Values estimated by a neural network (not first-principles results):

Calculations on tetragonal NaIO<sub>4</sub> (sodium periodate) (space group I4<sub>1</sub>/a, No. 88) with ML-r2SCAN shifted to the HSE06 gap yield an estimated absorption onset relative to the band gap of 0.352 eV.